Estimated by a model fitted to DFT

Fm-3m Rh(110) on P63/mmc La(0001) was studied in ML-r2SCAN+rVV10, where its work of separation equals 4.56 J/m^2. Mg(0001) [P6_3/mmc]/PtTe2(0001) [P-3m1] was studied in ML-r2SCAN+rVV10, where its work of separation equals 0.79 J/m^2. Within ML-r2SCAN+rVV10, NdPt2(110) [Fd-3m]/IrO2(101) [P4_2/mnm] is found to have a work of separation of 3.49 J/m^2. TiIr3(110) [Pm-3m]/SnO(001) [P4/nmm] was studied in ML-r2SCAN+rVV10 (remark: this method failed a lab check: work of separation), where its work of separation equals 2.12 J/m^2. Hf(10-11) [P6_3/mmc]/PdHg(110) [P4/mmm] was studied in ML-r2SCAN+rVV10, where its work of separation equals 3.2 J/m^2. P63/mmc NbSe2(0001) on P-62m TaN(11-20) was studied in ML-r2SCAN+rVV10, where its work of separation equals 0.43 J/m^2. La2SiO5(10-1) [P2_1/c]/Sr3GeO(100) [Pnma] was studied in ML-r2SCAN+rVV10, where its work of separation equals 0.89 J/m^2. Within ML-r2SCAN+rVV10, NdGa2(0001) [P6/mmm]/W(100) [Pm-3n] is found to have a work of separation of 3.95 J/m^2. Within ML-r2SCAN+rVV10, Ga2O3(01-12) [R-3c]/SeO2(100) [P4_2/mbc] is found to have a work of separation of 0.53 J/m^2. HfO2(001) [P4_2/nmc]/Cu3TaTe4(110) [P-43m] was studied in ML-r2SCAN+rVV10, where its work of separation equals 0.49 J/m^2. InAs(110) [F-43m]/SrO(100) [Fm-3m] was studied in ML-r2SCAN+rVV10, where its work of separation equals 0.5 J/m^2. Within ML-r2SCAN+rVV10, CoGa(111) [Pm-3m]/Co(111) [Fm-3m] is found to have a work of separation of 4.02 J/m^2. Ho(0001) [P6_3/mmc]/HfRu(110) [Pm-3m] was studied in ML-r2SCAN+rVV10, where its work of separation equals 3.36 J/m^2. NiGe(001) [Pnma]/CoAl(110) [Pm-3m] was studied in ML-r2SCAN+rVV10, where its work of separation equals 2.86 J/m^2. Within ML-r2SCAN+rVV10, Fd-3m LaPt2(111) on Fd-3m LuIr2(111) is found to have a work of separation of 4.34 J/m^2. Within ML-r2SCAN+rVV10, Fd-3m Pd13Te3(100) on F-43m TiPtSn(100) (remark: this method failed a lab check: work of separation) is found to have a work of separation of 3.4 J/m^2.